Estimates from a network trained on simulations for possibly hypothetical materials:

Ca4BiSbO (I4mm) / ML-r2SCAN+rVV10 and r2SCAN / thin-film piezo coefficient e31f (max.): 0.58 C/m²
Fr2KGe3BiF18 (Pmn21, no. 31) / ML-r2SCAN shifted to the HSE06 gap / direct absorption edge (α = 1 μm⁻¹): 7.13 eV
TiCu2F8 (I222, no. 23) / ML-r2SCAN and HSE06 / C66: 22.3 GPa
Ga2RhZr2 (P4/mbm, no. 127) / ML-DFT (r2SCAN) / atomic volume: 17.7 Å^3/atom
BaBe2Pb2O7 (Pmn21) / ML-DFT (r2SCAN) / unsigned hydrostatic piezo coefficient d_h: 3.44 pC/N
VTi8 (I4/mmm, no. 139) / ML-DFT (r2SCAN) / universal anisotropy index (5G_V/G_R + K_V/K_R − 6): 2.74
Pt2Mg2SrGe2 (R-3m, no. 166) / ML-DFT (r2SCAN) / reflectance at a wavelength of 650 nm: 60.5 %
RbKUTe3 (Cmcm) / ML-r2SCAN+rVV10 / C11: 39 GPa
In4Al2S9 (P-3, no. 147) / ML-r2SCAN + SOC / k-linear conduction-band spin-splitting coefficient: 0.0000 eV Å
Nb4Sr2Li2O13 (I4/mmm, no. 139) / ML-DFT (r2SCAN) / atomic volume: 12.7 Å^3/atom
TcCuCsBr6 (P312, no. 149) / ML-r2SCAN+rVV10 / maximum on-site magnetic moment: 2.12 μ_B
AlErH6 (R-3m, no. 166) / ML-r2SCAN shifted to the HSE06 gap / n at 589 nm: 2.40
RuTiO4 (C2/m) / ML-r2SCAN shifted to the HSE06 gap / long-wavelength index of refraction: 2.84
Pd7Ga12AlLa2 (P1, no. 1), (001) facet / ML-DFT (r2SCAN) / isotropic surface stress f (tensile positive): 0.89 N/m
KNaTeCl6 (P312) / ML-r2SCAN+rVV10 shifted to the HSE06 gap / predicted absorption edge offset above E_g: 0.039 eV
amorphous C:H (41 at.% H, mass density 1.951 g cm⁻³) / ML-r2SCAN+rVV10 (remark: a learned potential made the glass; the potential biases the coordination) / average coordination number: 3.4